Predictions of a model fitted to DFT for known or invented materials.

ML-DFT-r2SCAN run on Pd3Al(111) surface (space group Fm-3m, cubic) finished: directionally averaged tensile surface stress = 1.7 N/m
ML-DFT-HSE06 run on CrZn2Se5 (space group C2/m, monoclinic) finished: saturation magnetisation μ_0M_s = 0.05 T
ML-r²SCAN+rVV10 shifted to the HSE06 gap run on C14H16RhN6O4S2 (space group P-1, triclinic) finished: estimated absorption onset relative to the band gap = 0.06 eV
ML-DFT-r2SCAN run on ordered CaPt2Si1.5Ge0.5 (space group P-4m2, tetragonal) finished: imaginary part of the interband dielectric function at 1 eV = 41
ML-r²SCAN+rVV10 run on Cu3Au(111) deposited on rhombohedral MoB2-type MoB2(01−12) (remark: this method failed a lab check) finished: metal–substrate work of adhesion Wa (not exceeding 2σ_metal) = 3.1 J/m²
ML-DFT-r2SCAN run on LiCa2Mg3AlFe (space group P4mm, tetragonal) finished: small-sphere absorption in water over the 700–1350 nm range = 5.0 μm²/μm³
ML-DFT-r2SCAN run on Ba3FeSbS7 (space group I4mm, tetragonal) finished: min(E_non-FM) − EFM = -219 meV per magnetic atom
ML-DFT-r2SCAN run on Y3Hf2Ni2Ag (space group C2) finished: K/G = 3.0